Estimates, from a fitted model

The ML-estimated electronic dielectric constant of InAs0.09P0.91 is of order 10.
The ML-estimated electronic dielectric constant of BI is of order 3.4.
The ML-estimated electronic dielectric constant of TiFe2F9 is of order 2.3.
The ML-estimated electronic dielectric constant of ZnV2H4O4 is of order 3.9.